Estimates for ideal, clean interfaces

fluorite-structured SrF2(110) covered by CuAu(101) by ML-predicted r2SCAN+rVV10 (remark: this method failed a lab check: a work of adhesion's change between two substrates) -> work of separation 0.46 J/m²
Pmmn TaNi3(010) on Pm-3m YZn(111) by ML-predicted r2SCAN+rVV10 -> work of separation 4.06 J/m²
Pm-3n Mo3Ga(111) on P63/mmc Sm(0001) by ML-predicted r2SCAN+rVV10 -> work of separation 3.63 J/m²
HfSiO4(101) [I41/amd]/CdZnTe2(100) [P-4m2] [zincblende (110)] interface by ML-predicted r2SCAN+rVV10 -> work of separation 0.53 J/m²
I41md NbP(103) on Pnma HfSi(210) by ML-predicted r2SCAN+rVV10 -> work of separation 2.55 J/m²
Ta2B(001) [I4/mcm]/VNi3(001) [I4/mmm] interface by ML-predicted r2SCAN+rVV10 -> work of separation 6.13 J/m²
HfH2(112) [I4/mmm]/BP(100) [F-43m] interface by ML-predicted r2SCAN+rVV10 (remark: this method failed a lab check: work of separation) -> work of separation 3 J/m²
Li(110) [Im-3m]/BeSe(111)A [F-43m] interface by ML-predicted r2SCAN+rVV10 (remark: this method failed a lab check: work of separation) -> work of separation 1.04 J/m²
rutile-structured IrO2(100) covered by Ir(001) by ML-predicted r2SCAN+rVV10 (remark: this method has passed no lab check, and failed one on pairs that react) -> work of separation 3.47 J/m²
Pm-3m NbIr3(100) on R-3m As(0001) by ML-predicted r2SCAN+rVV10 -> work of separation 2.89 J/m²
Mo3B2(100) [P4/mbm]/Sb2Se3(100) [Pnma] interface by ML-predicted r2SCAN+rVV10 (remark: this method failed a lab check: work of separation) -> work of separation 2.67 J/m²
Aea2 Si2CN4(100) on I4/mmm Ca4Bi2O(001) by ML-predicted r2SCAN+rVV10 -> work of separation 0.94 J/m²